# Predictions of a model fitted to DFT for known or invented materials

| Formula | Symmetry | Functional | Predicted E_gap [eV] |
|---|---|---|---|
| Sr4Hf3C2I7N7 | C2/m | ML-HSE06 | 3.3 |
| CeBaCs₂Se₄ | P2/m | ML-HSE06 | 1.6 |
| C11H9CuN2O6As | P-1 | ML-HSE06 | 3.7 |
| CoY₅Se₅ | C2/m | ML-HSE06 | 0.0 |
| CdHgKGePo₄ | I4̄ | ML-HSE06+D3 | 0.0 |
| SnAu₂CoO₄ | C2/c | ML-HSE06 | 1.0 |
| C₁₂H₈F₁₂Cl₂N₂ | P1̄ | ML-HSE06 | 5.5 |
| Sn₃InSr₃AsSe₈ | R3̄m | ML-DD-r2SCANH with spin-orbit coupling | 0.4 |
| ordered Ge₀.₇₅Sn₀.₂₅Se | R3m | ML-HSE06 | 0.5 |
| Ca2MnSe3 | Cmcm | ML-HSE06 | 2.8 |
| Bi₂Y₄Te₉ | P3̄c1 | ML-HSE06 | 1.8 |
| Ti₃CuAc₂O₁₀ | I4̄m2 | ML-HSE06 | 3.2 |
| Au₂MgS₂ | P1̄ | ML-HSE06 | 1.9 |
| Cu₂Sr₃O₆ | I4/mmm | ML-HSE06 | 0.7 |
| N₈H₁₀Cl₂O₂Mo | P1̄ | ML-HSE06 | 3.3 |
| RhAg₂Br₆ | P3̄1m | ML-HSE06 | 0.0 |
| GaYNHS₂ | R3̄m | ML-HSEsol | 3.1 |
| Ge₅H₇As₃O₃ | P2₁/c | ML-HSE06 | 2.9 |
| Y2GeCl2 | R-3m | ML-HSE06 | 0.6 |
| AgCsF₃ | I4/mmm | ML-HSE06 | 1.0 |
| UPuP₈S₂₄ | C2/c | ML-HSE06 | 2.0 |
| Sr6Mn3Ni2W3I4O30 | Fm-3m | ML-HSE06 | 1.4 |
| WTa₂S₆ | C2/m | ML-HSE06 | 0.0 |
| B₁₁H₇ClO₃ | P1̄ | ML-HSE06 | 4.8 |
| TiCu₄Se₄ | I4̄2m | ML-HSE06 | 2.1 |
| Al₃Nb₁₂CaSi₂Sb₂ | Fmm2 | ML-HSE06 | 0.0 |
| YPd3Ga2 | P63/mmc | ML-HSE06 | 0.0 |
| MoCrAuS₄ | Imma | ML-HSE06 | 0.0 |
| SrPdPt2O6 | Cmmm | ML-GW (G0W0@HSE06) | 1.8 |
| Ga₆Sr₃Te₂SeS₉ | R3̄m | ML-DD-r2SCANH with spin-orbit coupling | 2.7 |
| C₈H₁₂Li₂N₂O₁₃ | P2₁/m | ML-HSE06 | 4.2 |
| Ag₂Mn₂O₅·10H₂O | C2 | ML-HSE06 | 2.8 |